C2H6ZnO6 in P321 by ML-r²SCAN+U+rVV10 → Debye temperature 361 K
Sc3MgPt4 in P4/mmm by ML-r2SCAN meta-GGA → Debye temperature 249 K
Bi4 Sn3 in P3_121 by ML-r²SCAN+rVV10 → Debye temperature 144 K
B4 Cu1 Rh1 Sc2 in Amm2 by ML-r2SCAN meta-GGA → Debye temperature 717 K
Na3GaOsN4 in R3m by ML-r2SCAN meta-GGA → Debye temperature 350 K
Ag1 Mn4 Sc5 in P4/mmm by ML-r2SCAN meta-GGA → Debye temperature 345 K
Cr3Ga in Pm-3n by ML-r2SCAN meta-GGA → Debye temperature 450 K
As2 Ca1 O8 Si1 in C2/m by ML-r2SCAN meta-GGA → Debye temperature 569 K